Estimates from a network trained on simulations for possibly hypothetical materials (not first-principles results).

intermetallic Zn17In2 (R-3m), (01-12) facet
functional: ML-DFT (r2SCAN)
surface energy γ: 0.69 J/m^2

a-Zr14.2Si10.9Hf9.6Ba7.1O21.5N36.7
functional: ML-DFT (r2SCAN)
remark: a learned potential made the glass
DC dielectric constant: 19.2

PbHfxSn1−xO3 (x = 0.5)/BaxPb1−xTiO3 (x = 0.5) heterostructure, (001) orientation, at the in-plane lattice constant of Sr0.5Ca0.5Hf0.25Sn0.75O3
functional: an ML model of a dielectric-dependent hybrid+SOC
remark: this method failed a lab check
CBM of Ba0.5Pb0.5TiO3 relative to PbHf0.5Sn0.5O3: -0.61 eV

Ti10Pd5C3N2 (Fmmm)
functional: ML-DFT (PBEsol)
incompressibility: 196 GPa

amorphous S64Ti36 oxynitride with 28% N
functional: an ML model of a learned potential
density: 3.51 g/cc

La3CoGeH6 (P42/nmc)
functional: ML-DFT (r2SCAN)
shear modulus μ: 39.1 GPa

cobalt-nickel metallic glass (55 at.% Co and 45 at.% Ni, density 2.369 g/cm³)
functional: ML-r2SCAN+rVV10
remark: a learned potential made the glass
E_form: 0.20 eV per atom

Os(0001)/CaO(100) stack
functional: ML-r2SCAN+rVV10
remark: this method failed a lab check
work of separation W_sep: 1.02 J/m^2

radium indium arsenide (Ra3InAs3) (P63/m), (10-11) facet
functional: ML-DFT (r2SCAN)
surface energy γ: 0.46 J/m^2

a-Si39.1Sr2.1O15.9N42.9
functional: ML-DFT (r2SCAN)
remark: a learned potential made the glass
DC dielectric constant: 8.0

amorphous silicon-arsenic-tellurium-selenium (8 at.% Si, 31 at.% As, 24 at.% Te and 37 at.% Se)
functional: an ML model of a learned potential
density: 4.40 g/cc

Ni(Ta) alloy at 450 K
functional: ML-DFT (r2SCAN)
ΔG_seg (bulk → GB): -0.52 eV